Estimates for ideal, clean interfaces

{"formula": "Fm-3m KH(100) on Fm-3m NaBr(110)", "xc": "ML-r2SCAN+rVV10", "W_sep [J m-2]": 0.32}
{"formula": "hexagonal MoN (11-20)/rhombohedral YOF (0001)", "xc": "ML-r2SCAN+rVV10", "remark": "this method failed a lab check: work of separation", "W_sep [J m-2]": 0.72}
{"formula": "cubic V3Si (100)/cubic Pt (111)", "xc": "ML-r2SCAN+rVV10", "W_sep [J m-2]": 5.38}
{"formula": "cubic MgCu2 (110)/rhombohedral NiS (11-20)", "xc": "ML-r2SCAN+rVV10", "W_sep [J m-2]": 2.06}
{"formula": "tetragonal NbRu (111)/tetragonal Y2BiO2 (103)", "xc": "ML-r2SCAN+rVV10", "W_sep [J m-2]": 2.43}
{"formula": "orthorhombic Ba3P4 (100)/cubic LuNiSb (110)", "xc": "ML-r2SCAN+rVV10", "W_sep [J m-2]": 1.59}
{"formula": "cubic VIr3 (100)/orthorhombic SrRuO3 (010)", "xc": "ML-r2SCAN+rVV10", "W_sep [J m-2]": 5.25}
{"formula": "interface between Al3Sc (111) and CaWO4 (112) (scheelite type)", "xc": "ML-r2SCAN+rVV10", "remark": "this method failed a lab check: a work of adhesion's change between two substrates", "W_sep [J m-2]": 0.87}
{"formula": "interface between Pt3Sn (111) and BaO (110) (rock salt type)", "xc": "ML-r2SCAN+rVV10", "remark": "this method failed a lab check: a work of adhesion's change between two substrates", "W_sep [J m-2]": 1.2}
{"formula": "hexagonal Zn (0001)/tetragonal BaTiO3 (210)", "xc": "ML-r2SCAN+rVV10", "remark": "this method failed a lab check: work of separation", "W_sep [J m-2]": 0.96}
{"formula": "Fm-3m Pd(110) on Pm-3m HoMg(110)", "xc": "ML-r2SCAN+rVV10", "W_sep [J m-2]": 4.49}
{"formula": "hexagonal Ti5Si3 (10-10)/HfO2 (011) [Pbca]", "xc": "ML-r2SCAN+rVV10", "remark": "this method failed a lab check: work of separation", "W_sep [J m-2]": 2.37}
{"formula": "cubic ZnTe (100)/tetragonal CdZnTe2 (100) [zincblende (110)]", "xc": "ML-r2SCAN+rVV10", "W_sep [J m-2]": 0.43}
{"formula": "interface between Na (110) and ZrO2-terminated BaZrO3 (001) (cubic perovskite type)", "xc": "ML-r2SCAN+rVV10", "remark": "this method failed a lab check: a work of adhesion's change between two substrates", "W_sep [J m-2]": 0.69}
{"formula": "cubic CoSi (100)/hexagonal YB2 (10-11)", "xc": "ML-r2SCAN+rVV10", "W_sep [J m-2]": 2.86}
{"formula": "cubic ZrB12 (110)/rhombohedral Ga2O3 (01-12)", "xc": "ML-r2SCAN+rVV10", "remark": "this method failed a lab check: work of separation", "W_sep [J m-2]": 2.64}